Formula & Space group & Case & Method & Remark & (+1/0) level relative to the valence band maximum [eV] \\
\hline
MgBe$_5$P$_4$ & P2/m & Mg self-interstitial & ML-HSE06 & further charges may be stable & 1.39 \\
Cd$_5$OS$_4$ & I$\bar{4}$m2 & Sm substituting for Cd & ML-r2SCAN with HSE06 band edges & further charges may be stable; 4f levels left out & 1.72 \\
Cs2KGaAs2 & Ibam & Ba on K's site & ML-r2SCAN+rVV10 with HSE06 band edges & further charges may be stable & 1.39 \\
Sr2TaN3 & C2/c & O on N's site & ML-HSE06 & further charges may be stable & 2.89 \\
Ba3YIrO6 & R-3c & O on Ir's site & ML-r2SCAN with HSE06 band edges & further charges may be stable & 0.55 \\
potassium triniobate & Cmcm & C substituting for O & ML-r2SCAN with HSE06 band edges & further charges may be stable & 3.04 \\
Li$_2$Al$_2$FeMo$_3$Se$_2$N$_6$ & P$\bar{1}$ & N-site vacancy & ML-DD-RSH-CAM & further charges may be stable & 0.60 \\
antimony(III) oxyfluoride & R$\bar{3}$ & H at an interstitial site & ML-DD-RSH-CAM & further charges may be stable & 3.81 \\
Mg$_3$MoN$_4$ & Pmn2$_1$ & S substituting for N & ML-r2SCAN with HSE06 band edges & further charges may be stable & 3.18 \\
CdGaPS & R3m & Si substituting for Ga & ML-DD-RSH-CAM & further charges may be stable & 2.41 \\
lithium thioantimonate & P2/c & F substituting for S & ML-r2SCAN with HSE06 band edges & further charges may be stable & 1.45 \\
AlSiO$_3$ & P$\bar{3}$1m & Br substituting for O & ML-HSE06 & further charges may be stable & 4.61 \\